KV2O4(SeO3) (No. 1); ML-r²SCAN+U; K0: 39.0 GPa